Machine-learning estimates, not calculations

Compound & Case & Method & Remark & Result \\
\hline
hafnon (HfSiO4) & complex of Mn substituting for Si and a Sc atom occupying a Hf site & ML-predicted HSE06 & shallow levels aren't counted & transition level for -3/-4 relative to the VBM 7.04 eV \\
C-type Y2O3 & Ga on Y's site next to Se on O's site & ML-predicted HSE06 & - & association energy for Ga_Y(0) + Se_O(0) → Ga_Y–Se_O(0) 1.27 eV \\